| compound | symmetry | method | remark | result |
|---|---|---|---|---|
| MgS0.25Se0.625Te0.125/In0.25Al0.75As0.625P0.375, (001) orientation, at the in-plane lattice constant of InP | - | ML-HSE06 with spin–orbit coupling | this method failed a lab check | conduction band discontinuity ΔE_c (positive if higher in the second layer) -0.28 eV |
| triclinic calcium pyroantimonate (Ca2Sb2O7) | P-1 | ML-HSE06 | - | ε_s 12.6 |
| cubic cadmium plutonium hydride (CdPuH6) | Fm-3m | ML-r2SCAN | - | electron band mass 4.0 m_0 |
| tetragonal cesium palladium selenide (Cs2PdSe8) | I41/acd | ML-r2SCAN+rVV10 | - | formation energy -0.55 eV atom⁻¹ |
| copper(100)/1L-PbI2 junction | - | ML-r2SCAN+rVV10 with HSE06 band edges | this method failed a lab check | electron Schottky barrier -0.16 eV |
| monoclinic rhodium tantalum molybdenum oxide (RhTaMoO7) | Cc | ML-r2SCAN+rVV10 | - | electron band mass 1.23 m_0 |
| orthorhombic germanium difluoride (101) on top of 6H silicon carbide (0001)A, fit 2 | - | ML-r2SCAN+rVV10 with HSE06 band edges | - | valence band discontinuity ΔE_v (positive if higher in the film) -0.99 eV |
| Ga(010) on LaInO3(010) (orthorhombic perovskite structure) | - | ML-r2SCAN+rVV10 with HSE06 band edges | - | electron Schottky barrier 1.45 eV |